Approximate values from a learned model (not calculations)

According to ML-r²SCAN, Ir₂SrSb₂ (P2₁/m, no. 11) has an optical reflectivity R at 450 nm of 38.9 %.

At the ML-r2SCAN+rVV10 level, Co₄In₄S₉O₃ (I4₁md, no. 109) shows a lowest energy among non-FM spin configurations, referenced to FM of -27 meV per magnetic atom.

According to ML-r²SCAN, PtPd₆Sn₃Ca₆ (P6₃/mmc, no. 194) has a width of the hyperbolic frequency range of 0.000 eV.

According to ML-r²SCAN, PdLiRbF₆ (P312, no. 149) has a polaron effective mass m*p (electron) of 14.0 m₀.